Estimates for ideal, clean interfaces

Task: estimate the ML-predicted r2SCAN+rVV10 result for R-3m Sb(01-15) on Cmcm CaPtO3(010) (remark: this method failed a lab check: work of separation).
Answer: ideal work of separation (W_sep) 2.18 J/m^2

Task: estimate the ML-predicted r2SCAN+rVV10 result for Fd-3m ZnGa2O4(111) on Pna21 ZnCl2(110).
Answer: ideal work of separation (W_sep) 1.46 J/m^2

Task: estimate the ML-predicted r2SCAN+rVV10 result for Fm-3m ScSe(100) on I-42m Cu2HgSiTe4(001) (remark: this method failed a lab check: work of separation).
Answer: ideal work of separation (W_sep) 0.52 J/m^2

Task: estimate the ML-predicted r2SCAN+rVV10 result for Pd(111) [Fm-3m] on a KH(100) [Fm-3m] substrate (remark: this method failed a lab check: work of separation).
Answer: ideal work of separation (W_sep) 1.55 J/m^2

Q: What does ML-predicted r2SCAN+rVV10 give for Pt2Si(101) [I4/mmm] on a Zr2InN(0001) [P6_3/mmc] substrate?
A: The ideal work of separation (W_sep) is 4.31 J/m^2.

Task: estimate the ML-predicted r2SCAN+rVV10 result for P21/m Pt6Si5(001) on I4/m CsAgO(101) (remark: this method failed a lab check: work of separation).
Answer: ideal work of separation (W_sep) 0.64 J/m^2

Q: What does ML-predicted r2SCAN+rVV10 give for CaTiO3(100) covered by Ce(111) (remark: this method failed a lab check: a work of adhesion's change between two substrates)?
A: The separation work is 1.99 J/m^2.

Q: What does ML-predicted r2SCAN+rVV10 give for rutile-type GeO2(110) covered by CuAu(101) (remark: this method failed a lab check: a work of adhesion's change between two substrates)?
A: The separation work is 0.92 J/m^2.